tetragonal SrScSn6 in #123 / ML-r2SCAN / free-carrier plasma frequency: 5.6 eV
CuPd(110)/matlockite-structured BiOCl(001) / ML-r2SCAN+rVV10 (remark: this method failed a lab check) / ideal work of separation: 0.6 J m⁻²
Zn0.9375Cd0.0625S0.375Se0.625/GaAs0.3125Sb0.6875 on In0.625Ga0.375P(001) / ML-HSE06 + SOC (remark: this method failed a lab check) / VBO (Zn0.9375Cd0.0625S0.375Se0.625 relative to GaAs0.3125Sb0.6875): -1.8 eV
tetragonal Al2SbP in #115, (112) surface plane / ML-r2SCAN+rVV10 / E_vac − E_VBM: 5.3 eV
K3NaHf2O6 in C2/m / ML-r2SCANh / static εr: 12
amorphous aluminum silicon boron oxynitride (Al0.67Si0.2B0.13O0.783N0.544) / ML-r2SCAN+rVV10 (remark: a learned potential made the glass) / density: 2.9 g/cm³
tetragonal Ba2Sr2Bi2Se in #139 / ML-HSE06 / predicted band gap: 0.9 eV
BaAgYS3 in P21/m / ML-r2SCAN+rVV10 / average electron effective mass: 0.5 m_0
BaCo(SeO3)2 in C2/c, neutral O vacancy, O-rich / ML-r2SCAN+U / ΔEf: 2.6 eV
monoclinic ferric niobate (FeNbO4) in #13, interstitial Fe (Fe_i) / ML-r2SCAN with HSE06 band edges (remark: further charges may be stable) / (+/0) donor level above the valence band: 3.2 eV
MgCu2 contact to Ge(001) / ML-r2SCAN / energy per unit interface area: 0.6 J m⁻²
Ni10AgGe2Te2Se7 in Cmc21 / ML-r2SCAN / compression modulus: 87 GPa